Task: estimate the ML-r2SCAN+rVV10 result for BiP2Te3Y6 (C2/m, #12).
Answer: resistivity times mean free path along worst axis 61 ×10⁻¹⁶ Ω m²

Q: What does ML-r2SCAN meta-GGA give for Co21Fe6Ge8Mn4Y9 (R-3m, #166)?
A: The resistivity times mean free path along worst axis is 54 ×10⁻¹⁶ Ω m².

Task: estimate the ML-r2SCAN meta-GGA result for intermetallic Sc2IrZrGa4 (Amm2, #38).
Answer: resistivity times mean free path along worst axis 29.3 ×10⁻¹⁶ Ω m²

Task: estimate the ML-r2SCAN meta-GGA result for intermetallic Ag4Pd (I4/m, #87).
Answer: resistivity times mean free path along worst axis 11.4 ×10⁻¹⁶ Ω m²

Task: estimate the ML-r2SCAN meta-GGA result for Ba9Co3Ir3Mg2Sn6 (P2/m, #10).
Answer: resistivity times mean free path along worst axis 161 ×10⁻¹⁶ Ω m²

Q: What does ML-r2SCAN+U give for SrAm2Ti2O7 (P3)?
A: The resistivity times mean free path along worst axis is 316 ×10⁻¹⁶ Ω m².

Q: What does ML-r2SCAN meta-GGA give for CaRhPtAu (Pban)?
A: The resistivity times mean free path along worst axis is 16.5 ×10⁻¹⁶ Ω m².

Task: estimate the ML-r2SCAN meta-GGA result for Cr4FeLaMo5Y3 (P3m1, #156).
Answer: resistivity times mean free path along worst axis 67 ×10⁻¹⁶ Ω m²

Q: What does ML-r2SCAN meta-GGA give for Y3As2Te (I4/mmm)?
A: The resistivity times mean free path along worst axis is 32.6 ×10⁻¹⁶ Ω m².

Q: What does ML-r2SCAN meta-GGA give for NiRu3Pt3 (Pnma)?
A: The resistivity times mean free path along worst axis is 14.4 ×10⁻¹⁶ Ω m².

Q: What does ML-r2SCAN meta-GGA give for Hf2PSi3 (Imm2, #44)?
A: The resistivity times mean free path along worst axis is 48.5 ×10⁻¹⁶ Ω m².

Q: What does ML-r2SCAN+rVV10 give for Bi3Sb2Si3 (I-42m, #121)?
A: The resistivity times mean free path along worst axis is 50 ×10⁻¹⁶ Ω m².

Q: What does ML-r2SCAN meta-GGA give for Y3Sc3CoTe2 (yttrium scandium cobalt telluride) (P-62m, #189)?
A: The resistivity times mean free path along worst axis is 45.8 ×10⁻¹⁶ Ω m².

Task: estimate the ML-r2SCAN meta-GGA result for Sm2RhAg6 (P-3m1).
Answer: resistivity times mean free path along worst axis 20.1 ×10⁻¹⁶ Ω m²

Q: What does ML-r2SCAN meta-GGA give for Ga3GeHf2 (Pmmn, #59)?
A: The resistivity times mean free path along worst axis is 33.9 ×10⁻¹⁶ Ω m².

Q: What does ML-r2SCAN meta-GGA give for ZrTi2Si3Pd3 (P-62m)?
A: The resistivity times mean free path along worst axis is 49.1 ×10⁻¹⁶ Ω m².

Q: What does ML-r2SCAN meta-GGA give for La3Ir4P4 (lanthanum iridium phosphide) (Immm, #71)?
A: The resistivity times mean free path along worst axis is 55 ×10⁻¹⁶ Ω m².

Q: What does ML-r2SCAN meta-GGA give for Sr2PdFe4Sb3 (P-4m2)?
A: The resistivity times mean free path along worst axis is 95 ×10⁻¹⁶ Ω m².

Q: What does ML-r2SCAN meta-GGA give for ErCoSi2 (erbium cobalt silicide) (Cmcm, #63)?
A: The resistivity times mean free path along worst axis is 33.0 ×10⁻¹⁶ Ω m².

Task: estimate the ML-r2SCAN meta-GGA result for ScRhNiGe5 (scandium rhodium nickel germanide) (Imm2, #44).
Answer: resistivity times mean free path along worst axis 26.7 ×10⁻¹⁶ Ω m²

Task: estimate the ML-r2SCAN meta-GGA result for intermetallic Mn3Zn (P4/mmm, #123).
Answer: resistivity times mean free path along worst axis 14.8 ×10⁻¹⁶ Ω m²

Q: What does ML-r2SCAN meta-GGA give for intermetallic PuRhGa (P-62m, #189)?
A: The resistivity times mean free path along worst axis is 36.0 ×10⁻¹⁶ Ω m².

Q: What does ML-r2SCAN meta-GGA give for intermetallic Mg4Pd4Au3 (C2/c, #15)?
A: The resistivity times mean free path along worst axis is 16.7 ×10⁻¹⁶ Ω m².

Q: What does ML-r2SCAN meta-GGA give for Mg3Ag4Ge (magnesium silver germanide) (P6/mmm, #191)?
A: The resistivity times mean free path along worst axis is 17.6 ×10⁻¹⁶ Ω m².

Q: What does ML-r2SCAN meta-GGA give for SbSe3Ta3 (P63/m, #176)?
A: The resistivity times mean free path along worst axis is 93 ×10⁻¹⁶ Ω m².

Q: What does ML-r2SCAN meta-GGA give for intermetallic La35Zn8Ir5Pt24 (P63/mcm, #193)?
A: The resistivity times mean free path along worst axis is 45.7 ×10⁻¹⁶ Ω m².

Task: estimate the ML-r2SCAN meta-GGA result for Mo2VB2 (molybdenum vanadium boride) (P4/mbm, #127).
Answer: resistivity times mean free path along worst axis 11.7 ×10⁻¹⁶ Ω m²

Task: estimate the ML-r2SCAN meta-GGA result for ScUB4 (scandium uranium boride) (Immm, #71).
Answer: resistivity times mean free path along worst axis 22.9 ×10⁻¹⁶ Ω m²

Task: estimate the ML-r2SCAN meta-GGA result for intermetallic Sc4Pd3Ag (P4/mmm, #123).
Answer: resistivity times mean free path along worst axis 10.1 ×10⁻¹⁶ Ω m²

Q: What does ML-r2SCAN meta-GGA give for intermetallic BaLa14Ca (Amm2, #38)?
A: The resistivity times mean free path along worst axis is 45.9 ×10⁻¹⁶ Ω m².

Task: estimate the ML-r2SCAN meta-GGA result for C5IrTa6 (Immm, #71).
Answer: resistivity times mean free path along worst axis 18.5 ×10⁻¹⁶ Ω m²

Task: estimate the ML-r2SCAN meta-GGA result for Sc4Ru2Si (scandium ruthenium silicide) (R-3m, #166).
Answer: resistivity times mean free path along worst axis 24.4 ×10⁻¹⁶ Ω m²